Machine-learning estimates, not calculations

Q: What does surrogate r²SCAN+rVV10 give for CsCl-type PrCd (111)/cubic RbCl (110) (remark: this method failed a lab check: work of separation)?
A: The work of separation is 0.48 J/m².

Q: What does surrogate r²SCAN+rVV10 give for Cu3Au (111) bonded to W-terminated tungsten carbide-structured WC (0001) (remark: this method has passed no lab check, and failed one on pairs that react)?
A: The work of separation is 3.96 J/m².